To the reader: each result here is what a machine-learned model estimates the named functional would give, not a calculation or measurement. Some random noise has been added.

The ML-estimated r2SCAN+rVV10 number for the work of separation after relaxation of Cu3Au (111) in contact with VB (101) (CrB structure) across an interface containing 10.4 fluorine atoms per square nanometre (remark: this method has passed no lab check, and failed one on pairs that react) is 0.84 J m⁻².
The entry for a layer of Os (0001) on a substrate of Ta2C (01-12) (anti-CdI2 structure) with chlorine at a coverage of 3/4 ML sandwiched between them (remark: not checked against measurements) records the ML-estimated DFT (r2SCAN) separation energy per unit area (after relaxation, impurity kept on the side that minimizes the energy) as 0.4 J m⁻².
In this work, the relaxed film-substrate work of separation for the Mg (0001)/TiB (101) (FeB structure) interface with an amount of hydrogen equivalent to 0.85 ML (remark: this method has passed no lab check, and failed one on pairs that react) at the ML-estimated r2SCAN+rVV10 level is about 1.3 J m⁻².
Question: For the V (110)/NaF (001) (rock salt structure) interface after the addition of 9.6 atoms/nm² of sulfur (remark: this method failed a lab check: a work of adhesion's change between two substrates), what is the film-substrate work of separation (including relaxation, with the impurity remaining on the surface where it is more stable) in ML-estimated r2SCAN+rVV10? Answer: about 0.2 J m⁻².
What does ML-estimated DFT (r2SCAN) give for the relaxed separation energy per unit area of the CoAl (110)/ZrO2 (-111) (baddeleyite structure) boundary decorated with 6.0 atoms of boron per square nanometre (remark: not checked against measurements)? about 1.3 J m⁻².
Our ML-estimated r2SCAN+rVV10 estimate of the film-substrate work of separation (including relaxation, with the impurity remaining on the surface where it is more stable) for Ta (110) in contact with AlN (11-20) (wurtzite structure) across an interface containing 10.0 atoms/nm² of aluminum (remark: this method failed its lab check) is about 2.1 J m⁻².
For the Tl (0001)/Al-terminated AlB2 (0001) (aluminium diboride structure) junction incorporating an amount of carbon equivalent to 1.14 ML (remark: not checked against measurements), the ML-estimated DFT (r2SCAN) relaxed separation work (lower of the values for leaving the impurity on the film or on the substrate) is about 0.80 J m⁻².
Applied to a layer of Ta (110) on a substrate of MoSi-terminated Mo3Si (001) (A15 structure) with 5.3 carbon atoms per square nanometre sandwiched between them (remark: not checked against measurements), ML-estimated DFT (r2SCAN) gives the relaxed adhesion energy (work per area to split the interface, minimized over which surface keeps the impurity) as 3.2 J m⁻².
The interfacial work of separation for W (110) on Ga2O3 (100) (β-gallia structure) with chlorine at 4.3 atoms per nm² trapped beneath the film (remark: not checked against measurements), according to ML-estimated DFT (r2SCAN), is 0.1 J m⁻².
